Predictions of a model fitted to DFT for possibly hypothetical materials (not simulated directly).

crystal & theory & remark & effective work function of the metal on the dielectric [eV] \\
\hline
crystalline MoOs gate on a-Al$_{2}$O$_{3}$, interfacial oxygen 7 nm⁻² & ML-r2SCAN & a learned potential made the glass; this method failed a lab check & 5.36 \\
Os3Pt on amorphous Al2O3 with 7 O/nm² between them & ML-r2SCAN & a learned potential made the glass; this method failed a lab check & 6.22 \\
crystalline Cr$_{3}$Hf gate on a-HfO$_{2}$, interfacial oxygen 7 nm⁻² & ML-r2SCAN & a learned potential made the glass; this method failed a lab check & 3.91 \\
ZrGa on amorphous HfO2 & ML-r2SCAN & a learned potential made the glass; this method failed a lab check & 3.62 \\
crystalline NbZrC$_{2}$ gate on a-HfO$_{2}$ & ML-r2SCAN & a learned potential made the glass; this method failed a lab check & 4.05 \\
crystalline Ti3Ir on amorphous HfO2 & ML-r2SCAN & a learned potential made the glass; this method failed a lab check & 3.71 \\
BeHf gate on a-HfO$_{2}$, interfacial oxygen 4.5 nm⁻² & ML-r2SCAN & a learned potential made the glass; this method failed a lab check & 3.53 \\
crystalline AgTi on amorphous Al2O3 & ML-r2SCAN & a learned potential made the glass; this method failed a lab check & 3.82 \\
Mo$_{3}$Ba gate on a-HfO$_{2}$, interfacial oxygen 7 nm⁻² & ML-r2SCAN & a learned potential made the glass; this method failed a lab check & 3.36 \\
V$_{3}$Rh gate on a-SiO$_{2}$ & ML-r2SCAN & a learned potential made the glass; this method failed a lab check & 4.09 \\
AlPt gate on a-HfSiO$_{4}$, interfacial oxygen 2 nm⁻² & ML-r2SCAN & a learned potential made the glass; this method failed a lab check & 4.63 \\
largely disordered PtY on amorphous HfSiO4 with 4.5 O/nm² between them & ML-r2SCAN & a learned potential made the glass; this method failed a lab check & 3.88 \\